About these data: all values are estimated by a machine-learned model of the named method and are neither calculated nor measured. Some random noise has been added.

In the ML-HSE06 description of Nb at an interstitial site added to the vacancy-centred BiV cluster in germanium, the trapping energy (energy released when the neutral cluster binds one more neutral interstitial) is 2.5 eV.
In ML-HSE06, the complex binding energy (sum of the two neutral formation energies minus that of the neutral pair) associated with an extra Al atom between lattice sites and the Ag_Ge substitutional defect on neighbouring sites in SiGe, ordered as zinc blende (the real alloy is random) is 2.9 eV.
The predicted stepwise interstitial binding energy for Si containing an interstitial Co atom attached to a single Bi2V defect (remark: all defects neutral), using ML-HSE06, is 1.7 eV.
For an extra Pt atom between lattice sites as a nearest neighbour of F on the Si sublattice in SiGe, the pair binding energy (neutral charge states, negative if unbound) expected from ML-HSE06 is about 2.6 eV.
The predicted total complex binding energy (summed formation energies of the neutral constituents minus that of the neutral cluster) for the N2Si2V cluster in Ge (Fd-3m), using ML-HSE06, is about 2.99 eV.
Turning to substitutional Cd paired with one O atom in place of a host Si atom at nearest-neighbour distance in Si (Fd-3m), the ML-HSE06 pair binding energy (neutral charge states, negative if unbound) amounts to about 2.29 eV.
With the ML-HSE06 functional, the pairwise binding energy for one W atom in place of a host Ge atom next to Br on a host lattice site in Ge (remark: all defects neutral) works out to 1.6 eV.
